A fitted model's guesses for possibly hypothetical materials (not first-principles results).

Task: estimate the ML-PBEsol+U result for monoclinic SrIn2TiF8 (P2/m, monoclinic).
Answer: low-frequency dielectric constant 24.3

Task: estimate the ML-r2SCAN result for Ruddlesden-Popper Ca3Ti2O7.
Answer: low-frequency dielectric constant 72

Task: estimate the ML-r2SCAN+rVV10 result for K2Ge2Te2Pb3S4 (R3m).
Answer: low-frequency dielectric constant 62.2

Task: estimate the ML-r2SCAN result for orthorhombic CsCrTe2 (Pnnm, orthorhombic).
Answer: low-frequency dielectric constant 12.4